Machine-learning estimates, not calculations

rhombohedral HgIn(11-20)/tetragonal SrGa4(103)
functional: ML-predicted r2SCAN+rVV10
interface separation energy: 1.17 J/m2

α-Ga(100)/zinc-blende ZnTe(111)B
functional: ML-predicted r2SCAN+rVV10
remark: this method failed a lab check: work of separation
interface separation energy: 0.7 J/m2

fluorite-type PtIn2(111)/monoclinic PbTi3O7(101)
functional: ML-predicted r2SCAN+rVV10
remark: this method failed a lab check: work of separation
interface separation energy: 0.64 J/m2

Fm-3m Co2FeAl(110) on P4/nmm PrOCl(001)
functional: ML-predicted r2SCAN+rVV10
remark: this method failed a lab check: work of separation
interface separation energy: 0.47 J/m2